Surrogate-model predictions

crystal, space group, system, theory, remark, result
zircon (ZrSiO4), -, Ge_Zr substitutional defect and one Zn atom in place of a host Zr atom side by side, estimated HSE06, -, binding energy (positive if they attract) (Ge_Zr(0) + Zn_Zr(-2) → Ge_Zr–Zn_Zr(-2)) 0.18 eV
wurtzite AlN, P63mc, Cd-on-Al substitution and W on the Al sublattice on neighbouring sites, ML-estimated HSE06, shallow levels aren't counted, CBM-referenced depth of ε(-1/-2) 0.22 eV
monoclinic ZrO2, -, La_Zr-O_i complex, ML-HSE06, -, binding energy (positive if they attract) (La_Zr(-1) + O_i(+2) → La_Zr–O_i(+1)) 1.12 eV
"hafnon, HfSiO4", -, Mg on Hf's site next to S on O's site, ML-HSE06, -, binding energy with pair and constituents neutral 3.83 eV
wurtzite ZnO, -, S occupying one O site in the first coordination shell of the I-on-O substitution, ML-predicted HSE06, -, binding energy associated with I_O(+2) + S_O(0) → I_O–S_O(+2) 0.31 eV
α-Al2O3, R-3c, Li on Al's site next to interstitial F, surrogate HSE06, -, complex binding energy with E_F at the valence band's top 0.91 eV
orthorhombic Si2N2O, -, interstitial Ru [+2], surrogate r2SCAN, -, activation energy for migration 0.97 eV
wurtzite GaN, -, O atom at an interstitial site beside P in place of one N atom, ML-estimated HSE06, shallow levels aren't counted, depth of the +3/+2 level below the CBM 2.83 eV
cubic Y2O3, Ia-3, Ge occupying one Y site next to substitutional Ga on the O site, surrogate HSE06, -, association energy for Ga_O(+3) + Ge_Y(+1) → Ga_O–Ge_Y(+4) 1.22 eV
anatase TiO2, -, interstitial vanadium complexed with interstitial vanadium, ML-estimated HSE06 hybrid DFT, shallow levels aren't counted, (0/+) donor level above the valence band 3.36 eV
fluorite CaF2, -, C_F-Na_i complex, surrogate HSE06, -, pair binding energy (C_F(-1) + Na_i(+1) → C_F–Na_i(0)) 1.19 eV
rock-salt MgO, -, nearest-neighbour configuration of an extra Na atom between lattice sites and the C_O substitutional defect, ML-HSE06, shallow levels aren't counted, ε(+3/+1) − E_V 1.85 eV